formula, space group, system, functional, remark, result
Sr(001) on La2SiO5(−101) (X1 oxyorthosilicate structure), -, -, ML-r²SCAN+rVV10, this method failed a lab check, work of separation 0.78 J/m²
ZrY2O5, C2/c, -, ML-r²SCAN+U, -, shear modulus 70 GPa
Sn30H30N6O4, P-1, -, ML-r²SCAN+rVV10, -, hole mass 1.09 m_e
Ag2CaO4, Cmcm, "migration of the oxygen interstitial, ion charge: -2, path: the easiest", ML-r²SCAN+U on a learned potential's paths, -, migration barrier 1.02 eV
InSe(0001) (P63/mmc) covered by Ca2Ge(001) (Pnma), -, -, ML-r²SCAN+rVV10, this method failed a lab check, work of separation 0.68 J/m²
TaCaBO5, P21/c, -, ML-HSE, -, predicted band gap 5.33 eV
HfCaGe2C12, P3m1, -, ML-GGA-PBEsol, -, shear modulus 25.4 GPa
Ta3TeMoC3, P-6m2, -, ML-r²SCAN, -, plasma energy in r2SCAN 3.97 eV
C8H5ZnTe3Se2, P21, -, ML-r²SCAN+rVV10, -, hole mass 2.19 m_e
RhCoTi2Sb2, Pm, gallium at the antimony position, ML-HSE, further charges may be stable, transition level above valence band (0/-1) 0.11 eV
Sn2IrMg6, Immm, -, ML-r²SCAN, -, formation energy -0.23 eV/atom
CaNiP4O12, C2/c, -, ML-r²SCAN+U, -, formation energy -2.51 eV/atom
InP3 in contact with ZnO(0001), -, -, ML-r²SCAN, -, interface energy 0.78 J/m²
Ni12Ta3Pt, P4/mmm, -, ML-r²SCAN, -, predicted band gap 0.00 eV
1L MoSSe (Se side down)/Sb(01-12), -, -, ML-r²SCAN+rVV10, -, unrelaxed work of separation 0.36 J/m²
(001)-oriented NbSn8Ga15O32 surface, P1, -, an ML model of the study of adsorption in HSE06 (starting from r²SCAN's structures), -, adsorption energy of O by HSE06 1.26 eV
Mg2Ag2Bi, P4/mbm, -, ML-PBEsol + SOC, -, phonon-limited resistivity at 300 K 14.9 μΩ cm
Ni6Cu5Tm10H4, Cmce, -, ML-r²SCAN+rVV10, -, shear modulus 35.2 GPa
1L InSe/1T-TaSe2, -, -, ML-r²SCAN+rVV10, -, unrelaxed work of separation 0.24 J/m²
stack with a mixed oxide of vanadium (75%) and thallium (25%) between amorphous SiO2 and amorphous HfO2, -, -, ML-r²SCAN, a learned potential made the glass; this method failed a lab check; the HfO2 is largely crystalline, threshold shift -0.515 V
GaInMn12HfLi2, P21, -, ML-r²SCAN, -, formation energy -0.01 eV/atom
In2Mo3O12 (indium molybdate), Pbcn, "single Mo ↔ In site swap, charge: 0", ML-r²SCAN, -, energy to exchange two nearby atoms 4.30 eV
"SiO2–Bi2O3–B2O3 glass (73.4 mol% SiO2, 23.4 mol% Bi2O3, 3.2 mol% B2O3)", -, -, ML-r²SCAN+rVV10, a learned potential made the glass, formation energy -2.39 eV/atom
bilayer PtI2, -, -, ML-r²SCAN+rVV10, this method failed a lab check, work of separation 0.313 J/m²